compound & space group & functional & result \\
\hline
P1 Rh2 Zr4(111) & Fd-3m & ML-RPBE & RPBE ΔE$_{ads}$(*H) -0.9 eV \\
La2 Pd1 Sc1 Sr1 Y1(001) & Pmm2 & an ML model of the study of adsorption in HSE06+D4 (starting from r2SCAN's structures) & adsorption energy E$_{ads}$ of OH calculated using HSE06 with the D4 dispersion correction -2.5 eV \\